cubic CdBe3Te4 [P-43m, no. 215] by ML-r2SCAN meta-GGA => r2SCAN gap without the coupling 2.3 eV
Cs7CaTl2B15O30 [R32] by ML-r2SCAN meta-GGA => r2SCAN gap without the coupling 2.9 eV
triclinic Zn4Zr3TiO12 [P1, no. 1] by ML-r2SCAN meta-GGA => r2SCAN gap without the coupling 3.4 eV
triclinic HgSnF6 [P-1, no. 2] by ML-r2SCAN meta-GGA => r2SCAN gap without the coupling 2.9 eV
rhombohedral CrIn16Co8Sn7O48 [R3, no. 146] by ML-r2SCAN meta-GGA => r2SCAN gap without the coupling 0.7 eV
Rb4CeNp3S8 [R-3m] by ML-r2SCAN meta-GGA => r2SCAN gap without the coupling 0.5 eV
monoclinic C2H3O3TaPb [Cm, no. 8] by ML-r2SCAN meta-GGA => r2SCAN gap without the coupling 3.4 eV
monoclinic Rb6HI2Cl3 [C2/m, no. 12] by ML-r2SCAN meta-GGA => r2SCAN gap without the coupling 4.0 eV
trigonal Na2CeAs2 [P-3m1, no. 164] by ML-r2SCAN meta-GGA => r2SCAN gap without the coupling 0.9 eV
orthorhombic As5Se5Br [Pmn21, no. 31] by ML-r2SCAN meta-GGA => r2SCAN gap without the coupling 1.6 eV
rhombohedral ordered Ca0.5Sr0.5Te [R-3m, no. 166] by ML-r2SCAN meta-GGA => r2SCAN gap without the coupling 2.0 eV
monoclinic LiScAs2O7 [C2, no. 5] by ML-r2SCAN meta-GGA => r2SCAN gap without the coupling 4.7 eV
triclinic TbSmZr2Cl2O6 [P-1, no. 2] by ML-r2SCAN meta-GGA (remark: 4f levels left out) => r2SCAN gap without the coupling 4.6 eV
tetragonal C4H6HgN8 [I41/a, no. 88] by ML-r2SCAN meta-GGA => r2SCAN gap without the coupling 4.3 eV
monoclinic ThI2Cl2 [C2/m, no. 12] by ML-r2SCAN meta-GGA => r2SCAN gap without the coupling 3.0 eV
hexagonal CsRb2Al3Hg6S12 [P-6m2, no. 187] by ML-r2SCAN meta-GGA => r2SCAN gap without the coupling 2.0 eV